HfSi2 on AlGaSb2(001) by ML-r²SCAN → areal energy density of the interface 0.60 J/m²
ZnSe(001)/PdTe interface by ML-r²SCAN → areal energy density of the interface 0.74 J/m²
Si(110)/MoB interface by ML-r²SCAN → areal energy density of the interface 1.41 J/m²
GaN(0001̄)/TiAl interface by ML-r²SCAN → areal energy density of the interface -1.36 J/m²
BP(001)/LaH₂ interface by ML-r²SCAN → areal energy density of the interface 0.00 J/m²
Nb3Ga on GaAs(001) by ML-r²SCAN → areal energy density of the interface 0.54 J/m²
AlAs(001)/Ni₂P interface by ML-r²SCAN → areal energy density of the interface 0.97 J/m²
Ti4P3 on 6H-SiC(0001) by ML-r²SCAN → areal energy density of the interface 2.05 J/m²
Ga₂AsP(110)/Ni₃Si interface by ML-r²SCAN → areal energy density of the interface 1.15 J/m²
F-terminated diamond(001)/V₂C interface by ML-r²SCAN → areal energy density of the interface -1.13 J/m²
GaN(0001)/ZrGe interface by ML-r²SCAN → areal energy density of the interface 0.85 J/m²
AlGaN₂(0001̄)/Ni₂Si interface by ML-r²SCAN → areal energy density of the interface 2.22 J/m²
CdS(0001)/Pt₃In interface by ML-r²SCAN → areal energy density of the interface 0.75 J/m²
AlN(0001)/Ni₂Ga₃ interface by ML-r²SCAN → areal energy density of the interface 2.20 J/m²
Ta3B4 on 4H-SiC(0001) by ML-r²SCAN → areal energy density of the interface 2.19 J/m²
NbB2 on Cd2SeTe(110) by ML-r²SCAN → areal energy density of the interface 1.28 J/m²
GaSb(110)/PtSi interface by ML-r²SCAN → areal energy density of the interface 0.47 J/m²
Si(111)/ErBi interface, with Sr segregation by ML-r²SCAN → areal energy density of the interface 0.38 J/m²
ScSb on Si(001), with segregated Ir by ML-r²SCAN → areal energy density of the interface 0.64 J/m²
BAs(001)/Ti₃Pd₅ interface by ML-r²SCAN → areal energy density of the interface 0.57 J/m²
ZrNi on GaN(0001) by ML-r²SCAN → areal energy density of the interface -0.19 J/m²
diamond(111)/YGa₆ interface by ML-r²SCAN → areal energy density of the interface 2.83 J/m²
Ga₂AsP(110)/AuGa₂ interface by ML-r²SCAN → areal energy density of the interface 0.81 J/m²
NbC on InAs(001) by ML-r²SCAN → areal energy density of the interface 0.95 J/m²
CdZnTe₂(001)/RuO₂ interface by ML-r²SCAN → areal energy density of the interface -0.27 J/m²
Ti3Ga on ZnTe(001) by ML-r²SCAN → areal energy density of the interface 0.49 J/m²
BeTe(001)/TaNi₂ interface by ML-r²SCAN → areal energy density of the interface 1.36 J/m²
VNi3 on GaP(110) by ML-r²SCAN → areal energy density of the interface 0.71 J/m²
Si(001)/YB₂ interface by ML-r²SCAN → areal energy density of the interface 0.99 J/m²
AlN(101̄0)/YSn₃ interface by ML-r²SCAN → areal energy density of the interface 1.21 J/m²
Er on AlN(0001) by ML-r²SCAN → areal energy density of the interface -0.03 J/m²
AlGaSb₂(001)/NbC interface by ML-r²SCAN → areal energy density of the interface 1.14 J/m²